Estimated by a model fitted to DFT

crystal, theory, remark, work of separation [J/m²]
YSb(100) deposited on TiRu(100), surrogate r2SCAN+rVV10, -, 3.6
P21/m MoTe2(001) on P63/mmc Hf(10-11), surrogate r2SCAN+rVV10, -, 1.8
P63/mcm Zr5Si3(10-10) on Fm-3m NbN(100), surrogate r2SCAN+rVV10, -, 3.2
BaGeF6(10-10) deposited on Zr3GeO8(001), surrogate r2SCAN+rVV10, -, 0.6
Ni(001)–Ta-terminated TaB2(0001) (aluminium diboride structure) interface, surrogate r2SCAN+rVV10, "this method has passed no lab check, and failed one on pairs that react", 5.4
Yb(100) deposited on LiO(10-10), surrogate r2SCAN+rVV10, this method failed a lab check: work of separation, 4.5
PdCu3(100) deposited on YPtSb(110), surrogate r2SCAN+rVV10, this method failed a lab check: work of separation, 2.6
Fm-3m ScSb(100) on Im-3m Ta(111), surrogate r2SCAN+rVV10, -, 2.3
I41/amd YSi2(103) on I4/mmm MoSi2(001), surrogate r2SCAN+rVV10, -, 2.1
CoF2(100) deposited on Ag2GeS3(100), surrogate r2SCAN+rVV10, -, 0.3
PtAl(110) deposited on GaAs(110), surrogate r2SCAN+rVV10, this method failed a lab check: work of separation, 1.8
P4/nmm PbClF(001) on P-3m1 Ge2As2Te5(0001), surrogate r2SCAN+rVV10, -, 0.2
Pm-3n Nb3Sn(111) on P-3m1 ZrS2(0001), surrogate r2SCAN+rVV10, this method failed a lab check: work of separation, 1.9
PtCoO2(01-12) deposited on Sr2Nb2O7(010), surrogate r2SCAN+rVV10, this method failed a lab check: work of separation, 0.8
Mo(110) deposited on Hf2S(0001), surrogate r2SCAN+rVV10, -, 4.6
BaNb4O6(100) deposited on Co2FeAl(100), surrogate r2SCAN+rVV10, -, 4.5
P63/mmc Ru(0001) on Fd-3m ZrMo2(111), surrogate r2SCAN+rVV10, -, 5.8
Pm-3m YMg(110) on Cmcm VB(010), surrogate r2SCAN+rVV10, -, 3.2
SrBi2O4(100) deposited on SrHCl(001), surrogate r2SCAN+rVV10, -, 0.2
Ru2Si(010) deposited on LaMg3(110), surrogate r2SCAN+rVV10, -, 3.2
P6422 TaSi2(0001) on P63/mmc Hf(0001), surrogate r2SCAN+rVV10, -, 4.6
Im-3m V(111) on Pm-3m YZn(100), surrogate r2SCAN+rVV10, -, 3.7
CoAl(110) on Si3N4(10−10) (β-silicon nitride structure), surrogate r2SCAN+rVV10, this method failed its lab check, 2.1
Ru2Si(010) deposited on tetragonal GeO2(110), surrogate r2SCAN+rVV10, this method failed a lab check: work of separation, 1.4
Ti3Se4(10-10) deposited on PrH2(110), surrogate r2SCAN+rVV10, -, 1.4
Cmc21 Bi2SiO5(100) on Cmcm Ta3N5(110), surrogate r2SCAN+rVV10, -, 1.7
Bi2O2Te(103) deposited on RbN3(112), surrogate r2SCAN+rVV10, -, 0.4
HfMo2(111) deposited on K2Pt(111), surrogate r2SCAN+rVV10, this method failed a lab check: work of separation, 2.2
Im-3m W(110) on Pm-3n V3Si(110), surrogate r2SCAN+rVV10, -, 5.5
Pm-3m NbRh3(110) on P-6m2 MoC(11-20), surrogate r2SCAN+rVV10, -, 4.7
Ta2Si(101) deposited on LaLuO3(001), surrogate r2SCAN+rVV10, this method failed a lab check: work of separation, 2.2
Pa-3 SrN2O6(110) on F-43m HfPdSn(110), surrogate r2SCAN+rVV10, -, 1.8